Estimates for ideal, clean interfaces

crystal  theory  remark  work per unit area to separate the interface into two free surfaces [J/m²]
PrMg2(111)/AlB2(10-12)  ML-estimated r²SCAN+rVV10  -  3
I-4 Ti3Ge(101) on R-3m B13C2(01-12)  ML-estimated r²SCAN+rVV10  -  4.6
Nb2AlC(10-10)/BaTe2(100)  ML-estimated r²SCAN+rVV10  this method failed a lab check: work of separation  1
Cu3Au(110)/TaB2(10-11)  ML-estimated r²SCAN+rVV10  -  2.7
LiGa(111)/ZnTiO3(0001)  ML-estimated r²SCAN+rVV10  this method failed a lab check: work of separation  1.7
Pnma Ir2Si(100) on I41/amd Sn(100)  ML-estimated r²SCAN+rVV10  -  3.3
Sb2S3(100)/CdF2(110)  ML-estimated r²SCAN+rVV10  -  0.5
Ta2C(10-10)/PaN(111)  ML-estimated r²SCAN+rVV10  -  5